Estimates for ideal, clean interfaces

I4/mmm WSi2(001) on I-42d CuAlS2(101)
functional: ML-estimated r²SCAN+rVV10
remark: this method failed a lab check: work of separation
separation work: 1.5 J m⁻²

monoclinic In<sub>2</sub>Ge<sub>2</sub>O<sub>7</sub> (110) on top of monoclinic TaON (11-1)
functional: ML-estimated r²SCAN+rVV10
separation work: 2 J m⁻²

monoclinic BaBiO<sub>3</sub> (10-1) on top of cubic BeSe (110)
functional: ML-estimated r²SCAN+rVV10
separation work: 1.5 J m⁻²

orthorhombic Ca<sub>2</sub>Si (011) on top of C-type Dy<sub>2</sub>O<sub>3</sub> (110)
functional: ML-estimated r²SCAN+rVV10
separation work: 1.4 J m⁻²